# Surrogate-model predictions for possibly hypothetical materials (not calculations)

ML-r2SCAN predicts that melt-quenched amorphous silicon lanthanum calcium oxide (Si0.56La0.34Ca0.1O1.73) (remark: a learned potential made the glass) has a static dielectric constant of 11.5.
ML-r2SCAN gives melt-quenched amorphous hafnium aluminum titanium oxide (Hf0.61Al0.33Ti0.06O1.835) (remark: a learned potential made the glass) a static dielectric constant of 16.3.
ML-r2SCAN gives a-Hf-Y-Zr-Si-O-N (cation ratio Hf:Y:Zr:Si = 59:17:12:12, N/(N+O) = 0.16) (remark: a learned potential made the glass) a static dielectric constant of 19.2.
ML-r2SCAN predicts that melt-quenched amorphous (B0.59Y0.41)2O3 (remark: a learned potential made the glass) has a static dielectric constant of 10.2.
ML-r2SCAN gives melt-quenched amorphous aluminum tellurium titanium oxide (Al0.5Te0.42Ti0.08O1.75) (remark: a learned potential made the glass) a static dielectric constant of 13.0.
ML-r2SCAN predicts that melt-quenched amorphous tantalum tungsten titanium oxide (Ta0.47W0.41Ti0.12O2.645) (remark: a learned potential made the glass) has a static dielectric constant of 15.7.
ML-r2SCAN predicts that melt-quenched amorphous silicon boron aluminum oxide (Si0.52B0.34Al0.14O1.76) (remark: a learned potential made the glass) has a static dielectric constant of 3.96.
ML-r2SCAN gives amorphous Si27Se40Ge33 (remark: a learned potential made the glass) a static dielectric constant of 13.2.
ML-r2SCAN gives melt-quenched amorphous Se-Te-Sn (35 at.% Te and 23 at.% Sn, balance Se) (remark: a learned potential made the glass) a static dielectric constant of 20.8.
ML-r2SCAN predicts that melt-quenched amorphous Se-Te-Ge-S (15 at.% Te, 14 at.% Ge and 11 at.% S, balance Se) (remark: a learned potential made the glass) has a static dielectric constant of 10.6.
ML-r2SCAN gives melt-quenched amorphous titanium zirconium aluminum oxide (Ti0.71Zr0.24Al0.05O1.975) (remark: a learned potential made the glass) a static dielectric constant of 27.9.
ML-r2SCAN gives amorphous Sn77Hf11Al7Ge5 oxide (remark: a learned potential made the glass) a static dielectric constant of 14.5.